# Values estimated by a neural network for materials that may not exist (not first-principles results)

We ran ML-r2SCAN on the Mo host with Y solute at T = 650 K and found that its free energy of segregation to grain boundaries is -1.4 eV. We ran ML-r2SCAN on the Al host with Pt solute at T = 400 K and found that its free energy of segregation to grain boundaries is -0.6 eV. We ran ML-r2SCAN on I in Ag at 800 K and found that its free energy of segregation to grain boundaries is -0.6 eV. We ran ML-r2SCAN on the Co host with Ba solute at T = 400 K and found that its free energy of segregation to grain boundaries is -2.2 eV. We ran ML-r2SCAN on W in Al at 900 K and found that its free energy of segregation to grain boundaries is -0.3 eV. When the W host with Bi solute at T = 650 K is calculated with ML-r2SCAN, the free energy of segregation to grain boundaries is -2.3 eV. When the Ta host with Y solute at T = 550 K is calculated with ML-r2SCAN, the free energy of segregation to grain boundaries is -1.0 eV. When the Pt host with Br solute at T = 400 K is calculated with ML-r2SCAN, the free energy of segregation to grain boundaries is -1.1 eV.